Machine-learning estimates for possibly hypothetical materials (not first-principles results).

When the (10-11) surface of La2CoInO6 (R-3) (from the bulk band edges) is calculated with ML-r2SCAN+U, the valence band maximum below the vacuum level is 4.7 eV.
We ran ML-r2SCAN on a-ZrO2 with an IrPt metal gate (remark: a learned potential made the glass; this method failed a lab check) and found that its gate electrode EWF is 5.0 eV.
When the Fe(110)/monolayer Bi2Se3 junction is calculated with ML-r2SCAN+rVV10, the work per unit area to rigidly separate the interface is 3.6 J/m^2.
We ran ML-r2SCAN+rVV10 on rhombohedral KNdS2(10-14) covered by rhombohedral IrF3(01-12) (remark: this method failed a lab check) and found that its work of separation (WoS) is 1.4 J/m^2.
When the (101) surface of ScPd6Te (P4/mmm) is calculated with ML-r2SCAN, the vacuum work function is 4.4 eV.
We ran ML-r2SCAN+rVV10 with HSE06 band edges on the Ta(110)/monolayer HfS2 junction (remark: this method failed a lab check) and found that its Ec − EF at the interface is 0.5 eV.
We ran ML-r2SCAN+rVV10 on H37C30N5O2 (P-31m) and found that its electron effective mass m* is 7 m_0.
When the (0001) surface of NaBiTe2 (R-3m) is calculated with ML-r2SCAN+rVV10, the valence band maximum below the vacuum level is 3.8 eV.
When CaHfCu2 (P4/mmm) is calculated with ML-r2SCAN, the Drude plasma frequency is 4.2 eV.
When a neutral Vac_{Mn} center in MnNi5Ge (P4/mmm) (in the manganese-rich limit) is calculated with ML-r2SCAN, the E_f is 2.6 eV.
We ran ML-r2SCAN+rVV10 with HSE06 band edges on tetragonal Ba4As2O(110)/hexagonal WSe2(0001), lattice match 2 and found that its valence-band edge of Ba4As2O above that of WSe2 is 1.1 eV.
We ran ML-r2SCAN+rVV10 on MgHf4Co5 (Pmmn) and found that its ΔHf is -0.3 eV per atom.